Machine-learning estimates, not calculations

crystal	method	remark	work of separation [J m⁻²]
Ta(111) on ThP(100)	surrogate r2SCAN+rVV10	-	2.75
TiTe2(0001) on TlI(001)	surrogate r2SCAN+rVV10	this method failed a lab check: work of separation	0.28
Nd(0001) on CuBSe2(101)	surrogate r2SCAN+rVV10	this method failed a lab check: work of separation	2.12
P4/mmm MnGa(001) on P4/nmm SrHCl(001)	surrogate r2SCAN+rVV10	this method failed a lab check: work of separation	0.35
Y3TaO7(010) on SrSb2O6(10-12)	surrogate r2SCAN+rVV10	-	1.36
Ni3N(0001) on RbTmO2(10-14)	surrogate r2SCAN+rVV10	this method failed a lab check: work of separation	1.29
Zr5Te4(110) on V2AlC(0001)	surrogate r2SCAN+rVV10	-	2.52
P-4m2 InGaP2(100) [zincblende (110)] on F-43m GaAs(110)	surrogate r2SCAN+rVV10	-	1.81
Co2Si(100) on HfS3(001)	surrogate r2SCAN+rVV10	this method failed a lab check: work of separation	2.04
P63/mmc LiNbO2(0001) on F-43m TiNiSn(110)	surrogate r2SCAN+rVV10	-	0.95
Pmmn TaNi3(010) on P213 CoSi(110)	surrogate r2SCAN+rVV10	-	4.53
CuGaS2(110) on HfPdSn(110)	surrogate r2SCAN+rVV10	-	1.66
ZnCN2(110) on CuGaS2(101)	surrogate r2SCAN+rVV10	-	1.31
RhTe(10-10) on MgAl2Se4(0001)	surrogate r2SCAN+rVV10	this method failed a lab check: work of separation	0.22
I4/mcm CoSn2(100) on P63/mmc Ti2AlC(0001)	surrogate r2SCAN+rVV10	-	3.08
MoSi2(101) on Cr3C(010)	surrogate r2SCAN+rVV10	-	5.4
P-3m1 Ag2BaS2(10-11) on Pnnm FeAs2(101)	surrogate r2SCAN+rVV10	-	0.78
Cu6Sn5(100) on TiAl(001)	surrogate r2SCAN+rVV10	-	3.47
ZrTe2(0001) on BiPO4(0001)	surrogate r2SCAN+rVV10	this method failed a lab check: work of separation	0.26
V3Ge(110) on Mo5Si3(110)	surrogate r2SCAN+rVV10	-	5.19
NbGa3(112) on K3OI(100)	surrogate r2SCAN+rVV10	this method failed a lab check: work of separation	1.84
AgMg(110) on Al2O3(100) (β-gallia structure)	surrogate r2SCAN+rVV10	this method failed a lab check: a work of adhesion's change between two substrates	0.54
TaN(10-11) [P-6m2] on La2O2S(0001)	surrogate r2SCAN+rVV10	this method failed a lab check: work of separation	2.15
Cu(100) on Pd3B(010)	surrogate r2SCAN+rVV10	-	3.09